KHC3S2 (space group P21/c) by ML-DFT (r2SCAN) => crystal density 1.8 g/cm3
Ag₃Ba₂Ga₂ (space group C2/m, monoclinic) by ML-DFT (r2SCAN) => crystal density 6.5 g/cm3
CsF₆GaHg (space group P312, trigonal) by ML-DFT (r2SCAN) => crystal density 4.8 g/cm3
AgCs₂CuSr₄ (space group Cmmm, orthorhombic) by ML-r²SCAN+rVV10 => crystal density 3.3 g/cm3
InPdV (space group P-62c, hexagonal) by ML-DFT (r2SCAN) => crystal density 8.8 g/cm3
KNa5(NO4)2 (space group P21) by ML-DFT (r2SCAN) => crystal density 2.5 g/cm3
Cu₂Na₃O₈V₂ (space group P-1, triclinic) by ML-r²SCAN+U => crystal density 3.7 g/cm3
Ba₄InO₁₂Ta₂Tl (space group P4/m, tetragonal) by ML-DFT (r2SCAN) => crystal density 8.1 g/cm3
AsAuBa₃ (space group C2/m, monoclinic) by ML-r²SCAN+rVV10 => crystal density 5.7 g/cm3
Cu5Bi4Te10Pd2Au (space group Pmn21) by ML-r²SCAN+rVV10 => crystal density 8.3 g/cm3
AsFSe₂Ta₆ (space group Pmm2, orthorhombic) by ML-vdW-DF-cx => crystal density 13 g/cm3
Au₃Si₂V₆ (space group P-62m, hexagonal) by ML-DFT (r2SCAN) => crystal density 10 g/cm3